Machine-learning estimates, not calculations

Task: estimate the estimated r²SCAN+rVV10 result for Pnma Pd3B(110) on Fm-3m KBr(110) (remark: this method failed a lab check: work of separation).
Answer: work of separation 0.61 J/m²

Q: What does estimated r²SCAN+rVV10 give for P63/mmc NiAs(10-10) on P21/c Mg3P2O8(011) (remark: this method failed a lab check: work of separation)?
A: The work of separation is 0.35 J/m².

Q: What does estimated r²SCAN+rVV10 give for ScAlN2(010) (Pmc21) [wurtzite (10-10)] with a Hf3Te2(001) (I4/mmm) overlayer (remark: this method failed a lab check: work of separation)?
A: The work of separation is 0.67 J/m².

Task: estimate the estimated r²SCAN+rVV10 result for WN(10-10) (P-6m2) with a Hf2Si(211) (I4/mcm) overlayer.
Answer: work of separation 3.19 J/m²

Task: estimate the estimated r²SCAN+rVV10 result for NbTe4(110) (P4/mcc) with a CoPt(101) (P4/mmm) overlayer.
Answer: work of separation 1.59 J/m²

Q: What does estimated r²SCAN+rVV10 give for Ce(001) on BN(0001) (layered boron nitride structure) (remark: this method failed its lab check)?
A: The work of separation is 0.29 J/m².

Task: estimate the estimated r²SCAN+rVV10 result for NaYS2(0001) (R-3m) with a CeO2(111) (Fm-3m) overlayer.
Answer: work of separation 0.58 J/m²

Q: What does estimated r²SCAN+rVV10 give for TaNi2(112) (I4/mmm) with a MoP(10-11) (P-6m2) overlayer?
A: The work of separation is 4.42 J/m².